Learned estimates of DFT results for real and hypothetical materials (not simulated directly).

Ru3Ga on an a-ZrO2 substrate
functional: ML-r²SCAN
remark: a learned potential made the glass; this method failed a lab check
Φm,eff: 4.37 eV

monoclinic BaMo2O12P2 (P21/c)
functional: ML-r²SCAN
ΔEf: -2.48 eV per atom

cubic aluminum(100) on top of tetragonal Mg2NF(101)
functional: ML-r2SCAN+rVV10 with HSE06 band edges
remark: this method failed a lab check
n-SBH: 1.52 eV

calcium–AlGaN2(000-1) interface
functional: ML-r2SCAN with HSE06 band edges
remark: this method failed a lab check
n-SBH: 2.03 eV

rhombohedral SnMnCd2O6 (R3)
functional: ML-r²SCAN
CBM effective mass: 1.03 m_0

rhombohedral AlCr8Nb3 (0001) (R3m)
functional: ML-RPBE
RPBE ΔE_ads(*H): -0.78 eV

tetragonal AuAgSc2 (P4/mmm)
functional: ML-r²SCAN
ΔEf: -0.57 eV per atom

osmium(0001)/Mg-terminated potassium magnesium fluoride (001) interface
functional: ML-r2SCAN+rVV10
remark: this method failed a lab check
interfacial work of separation: 0.56 J/m2

rhombohedral SrNaO3 (R-3)
functional: ML-HSE
electronic part of the relative permittivity (εel): 2.64

In0.75Al0.25P/Al0.9375Ga0.0625P on AlSb(001)
functional: ML-HSE06 + SOC
remark: this method failed a lab check
conduction band step from In0.75Al0.25P to Al0.9375Ga0.0625P: -0.25 eV

monoclinic MnBaC2O6 (C2)
functional: ML-HSE06, on the structure from r2SCAN+U
electronic part of the relative permittivity (εel): 2.74

orthorhombic Sr3GeO(100)/orthorhombic calcium zirconate (001) heterostructure
functional: ML-r2SCAN+rVV10 with HSE06 band edges
valence band step from CaZrO3 to Sr3GeO: 4.91 eV

Pnma PtGe(011) on Pbca ZnSb(010)
functional: ML-r2SCAN+rVV10 with HSE06 band edges
remark: this method failed a lab check
n-SBH: 0.60 eV

monoclinic CdAg2GeTeSe3 (Cm), antimony on the tellurium site
functional: ML-HSE
remark: further charges may be stable
acceptor level (0/-1) above Ev: 0.55 eV

Sr4AgAu (P4/mcc)
functional: ML-r²SCAN
ΔEf: -0.36 eV per atom

ZrVFe13S4O15 (P-1)
functional: ML-r2SCAN+U
rigidity modulus: 42.8 GPa